Properties predicted by machine learning for materials that may not exist:

Calculations on a Cu (001) coating on Li2O (111) with ML-r2SCAN+rVV10 with HSE06 band edges yield an n-SBH of 4.61 eV.

Calculations on Tl(0001) on Li2SiO3(100) (lithium metasilicate structure) with ML-r2SCAN+rVV10 with HSE06 band edges yield an n-SBH of 3.23 eV.

Calculations on a Tl (0001) coating on bixbyite-structured In2O3 (110) with ML-r2SCAN+rVV10 with HSE06 band edges yield an n-SBH of -0.12 eV.

Calculations on a Pd (001) coating on NaCl (110) with ML-r2SCAN+rVV10 with HSE06 band edges yield an n-SBH of 2.86 eV.

Calculations on a La (111) coating on baddeleyite-structured ZrO2 (−111) with ML-r2SCAN+rVV10 with HSE06 band edges yield an n-SBH of 0.84 eV.

With ML-r2SCAN+rVV10 with HSE06 band edges, we obtain for a Ga (010) coating on CaMoO4 (001) an n-SBH of 0.53 eV.

With ML-r2SCAN+rVV10 with HSE06 band edges, we obtain for a TiN (001) coating on NaTaO3 (120) an n-SBH of -0.27 eV.

With ML-r2SCAN+rVV10 with HSE06 band edges, we obtain for Ni(001) on HfGeO4(001) (scheelite structure) an n-SBH of 2.07 eV.